Within ML-r²SCAN, Y3Zn3AsP2O3 [Pmm2, No. 25] (T = 300 K) is found to have a lattice thermal diffusivity of 2.02 mm²/s.